Calculated results with some random noise added

Crystal  Symmetry  Case  Theory  Binding energy in the neutral charge state [eV]
HfZrO4  Pc  complex of the Y_Hf substitutional defect and F substituting for O at nearest-neighbour separation, an ordered alloy  approximate HSE06  5.55